Estimates, from a fitted model

Columns: ML-estimated fundamental gap [electron volts]; ML-estimated thermal conductivity [W/(m K)]; ML-estimated enthalpy of formation [eV/atom]
KSe3Cl9, 2.7 0.76 -0.71
potassium cesium osmium bromide (K0.8Cs1.2OsBr6), 1.5 0.54 -1.1
lanthanum cadmium selenide (La2CdSe4), 1.9 1.2 -1.8
RbSmSiS4, 3.5 1.0 -1.7
praseodymium neodymium oxide (PrNdO3), 4.6 2.0 -3.7
K2Cd3(Bi4O7)4, 2.7 1.0 -1.3
P3La(PbO4)3, 4.4 1.4 -2.4
Zr0.9Gd0.1NCl, 2.7 4.1 -2.1
P6_3 Y3CuSiTe7, 1.1 0.8 -1.1
Ba2AsYO5, 3.9 1.6 -2.9
Bi2CoO7W, 2.2 1.5 -1.7
AgSiAsS4, 2.3 0.73 -0.45
Sr7B2W2Cu2O18, 2.5 1.8 -2.7
Na2Sn2Hg3Se8, 1.8 0.54 -0.53
praseodymium manganese sulfide (PrMnS3), 1.2 1.3 -1.7
Li0.3Tl0.7SmTe2, 1.0 0.62 -1.3
CdGa4Sb1.2As2.8S, 1.1 4.0 -0.41
Ca2CuO2Cl1.4Br0.6, 2.0 3.4 -2.4
Na2Cd3Ge2S8, 2.9 1.2 -0.8
R-3 Li8TiO6, 4.4 4.0 -2.4
HgGeSe3, 1.7 0.73 -0.32
R-3m ScZnPO, 1.8 4.7 -2.0
Re4Br8O9, 2.1 1.5 -1.0
tin magnesium silver sulfide (SnMgAg2S4), 2.2 0.9 -0.65